Estimates, from a fitted model

# ML-estimated unit-cell parameter c [Å]; ML-estimated thermal conductivity κ [W/(m K)]; ML-estimated volume modulus [GPa]
P-3m1 BaMg1.98Zn0.02P2: 7.83 4.28 51
R-3m AgRuO2: 21.09 26.1 167
R3c Na3Ta3Zn4H12O19: 10.31 1.36 57
P61 Rb2H2NiN4C4O: 10.04 1.41 20.1
I41/amd Ti0.6113Zr0.4075Al1.9566Ge0.0249: 14.07 28.2 109
P42/nmc Ba2OF2: 8.65 1.96 59
P63/mmc Gd2P: 10.50 5.7 66
R-3m ScAgCs2Br6: 13.93 0.391 20.0
P-62m As6RuSe2: 8.98 2.88 70
P4/nmm LuPOsO: 8.19 9.7 179
P-62m CaSiAg: 5.09 10.2 70
P4/nmm CaNiAl0.9506Sn0.0194N0.94: 9.64 17.1 99
R-3m CrNiCs2O4: 14.19 1.73 42.5
R-3m Cs1.43Rb0.57SnCu3F12: 16.35 1.40 30.0
I4/mmm HoFe7.48Mo4.52: 7.28 9.3 209
R-3c ZnK2S3O11: 15.34 1.47 31.6
I4/mmm Pt2YP2: 9.87 17.7 162
R3 TlSrN3O6: 10.11 1.19 33.0
I41md Pt3CaP: 6.38 11.1 145
I4/mmm PrNi2P2: 9.56 18.7 114
R-3 CaBaSe2O8: 17.53 2.25 51
R-3m Pd0.85Ti0.15CrO2: 17.85 7.2 176
I4/mmm BaNi2As1.95P0.05: 12.62 13.3 65
P4/nmm PrHO: 5.81 3.10 93